| Formula | Space group | Case | Theory | Remark | Result |
|---|---|---|---|---|---|
| interface between PdGa₅ and GaN (0001̄) | - | - | ML-r²SCAN with HSE06 band edges | this method failed a lab check | electron barrier 1.1 eV |
| amorphous O42Si36Y22 oxynitride with 71% N | - | - | ML-r²SCAN+rVV10 | a learned potential made the glass | formation energy -2.3 eV/atom |
| NaBr (100) deposited on PbTe (100) | - | - | ML-r²SCAN+rVV10 with HSE06 band edges | - | valence offset (film less substrate) -2.5 eV |
| a-Ga–Si (77 at.% Ga and 23 at.% Si) | - | - | ML-HSE | a learned potential made the glass | predicted gap without tail states 2.0 eV |
| Li₂Gd·5H₂O | Cmcm | - | ML-r²SCAN+rVV10 | - | predicted band gap 2.5 eV |
| crystalline Zr₃YN₄–ZrO₂ interface, with 4.5 O/nm² at the interface | - | - | ML-r²SCAN | a learned potential made the glass; this method failed a lab check | effective work function 3.8 eV |
| F5 K1 Zr1 | P1̄ | - | ML-r²SCAN | - | energy of formation -3.8 eV/atom |
| Ge4 N2 O1 | C2/m | (001) surface | ML-r²SCAN | - | surface energy 0.4 J/m2 |
| non-crystalline Si-Ta-O-N (cation ratio Si:Ta = 96:4, N/(N+O) = 0.5) | - | - | ML-r²SCAN+rVV10 | a learned potential made the glass | formation energy -1.9 eV/atom |
| InAs0.1875P0.75Sb0.0625/Al0.75Ga0.25As0.3125Sb0.6875 on InP(001) | - | - | ML-HSE06 + spin-orbit coupling | this method failed a lab check | hole barrier from the first layer into the second -0.4 eV |
| a-Fe–Hf–B (59 at.% Fe, 23 at.% Hf and 18 at.% B) | - | - | ML-r²SCAN | a learned potential made the glass | formation energy -0.1 eV/atom |
| SrY₂O₄ (001) deposited on CdSnAs₂ (110) | - | - | ML-r²SCAN+rVV10 with HSE06 band edges | - | valence offset (film less substrate) -2.4 eV |
| largely disordered CuSr–SiO₂ interface | - | - | ML-r²SCAN | a learned potential made the glass | unrelaxed work of separation 2.8 J/m² |
| Rh₂P (100)/FeSn (101̄0), lattice match 2 | - | - | ML-r²SCAN+rVV10 | this method failed a lab check | work of separation 3.8 J/m² |
| Ca2 Cd6 Zn1 | Cmcm | (001) surface | ML-r²SCAN | - | work function 3.7 eV |
| non-crystalline In–Ge–Sb–Se (4 at.% In, 23 at.% Ge, 9 at.% Sb and 64 at.% Se) | - | - | ML-r²SCAN+rVV10 | a learned potential made the glass | formation energy -0.2 eV/atom |
| Bi2 Ga1 La9 Si3 | I4̄3d | - | ML-r²SCAN+rVV10 | without LO-TO splitting | top optical phonon 220 cm-1 |
| Ba2SmAsO6 | I4/m | Zr on Sm's site | ML-r²SCAN with HSE06 band edges | further charges may be stable; 4f levels left out | transition level above valence band (+1/0) 4.7 eV |
| La₀.₅Bi₀.₅Al₀.₇₅Sc₀.₂₅O₃/LaGaO₃ heterojunction, coherently strained to (001)-oriented LaAl₀.₇₅Sc₀.₂₅O₃ | - | - | an ML model of a dielectric-dependent hybrid + spin-orbit coupling | this method failed a lab check | electron barrier from the first layer into the second 1.1 eV |
| non-crystalline Si-Mg-O-N (cation ratio Si:Mg = 67:33, N/(N+O) = 0.09) | - | - | ML-r²SCAN | a learned potential made the glass | predicted gap with tail states 3.8 eV |
| Ga4 O4 Si1 | I4̄ | (310) surface | ML-r²SCAN | - | surface energy 0.5 J/m2 |
| hexagonal MoS₂ (0001) deposited on cubic C (110) | - | - | ML-r²SCAN+rVV10 with HSE06 band edges | - | valence offset (film less substrate) 1.2 eV |
| 2H ε-gallium(II) selenide | - | N_Se center | ML-HSE | further charges may be stable | transition level above valence band (0/-1) 0.2 eV |
| La₀.₆Zr₀.₄O₁.₇/GaN interface | - | - | ML-r²SCAN with hybrid band edges | a learned potential made the glass; this method failed a lab check | electron barrier 1.7 eV |
| InSe (0001) [P6̄m2]/CoPt (100), lattice match 3 | - | - | ML-r²SCAN+rVV10 | this method failed a lab check | work of separation 1.2 J/m² |
| Ba1 Co1 O6 Ti2 | Pmc2₁ | temp. 300 K | ML-r²SCAN | - | isotopically pure lattice thermal conductivity 4 W/(m K) |
| ZrTe3O8 | Immm | - | ML-r²SCAN, quasi-harmonic to first order | - | mean linear thermal expansion at 300 K by r2SCAN 9 10⁻⁶/K |
| Pbcn CaNb2O6(010) on Fm-3m CaF2(110), fit 2 | - | - | ML-r²SCAN+rVV10 with HSE06 band edges | - | valence offset (film less substrate) 2.1 eV |
| Ga5 O12 Sc3 | P1̄ | - | ML-r²SCAN | - | shear modulus 76 GPa |
| Y₂SiO₅ (001) (X2 oxyorthosilicate type)–Nb (110) interface | - | - | ML-r²SCAN+rVV10 with HSE06 band edges | - | electron barrier 2.4 eV |
| LiSnSb | F-43m | - | ML-r²SCAN+rVV10 | - | bulk modulus 35 GPa |
| GaN (112̄0) (wurtzite type)–CuZn (110) interface | - | - | ML-r²SCAN+rVV10 | this method failed a lab check | work of separation 1.6 J/m² |